Estimates for ideal, clean interfaces

Compound & Method & Work of separation per unit area [J m-2] \\
\hline
bcc V(100)/tetragonal Zr$_{9}$S$_{2}$(001) & estimated r2SCAN+rVV10 & 3.74 \\